Estimated by a model fitted to DFT

4H-SiC, Mg<sub>Si</sub>-Mn<sub>i</sub> pair
functional: estimated DFT-HSE06
complex binding energy for (Mg<sub>Si</sub>–Mn<sub>i</sub>)<sup>-</sup> from Mg<sub>Si</sub><sup>2-</sup> + Mn<sub>i</sub><sup>+</sup> (isolated defects minus complex): 1.91 eV